Surrogate-model predictions for materials that may not exist:

formula & symmetry & case & method & result \\
\hline
Na2TiOS2 & P21/c, No. 14 & - & ML-r2SCAN & reflectance below the gap 0.105 \\
CuMgGaS3 & Cm, No. 8 & 300 K & ML-r2SCAN & lattice thermal conductivity in 100 nm grains 3.67 W/(m K) \\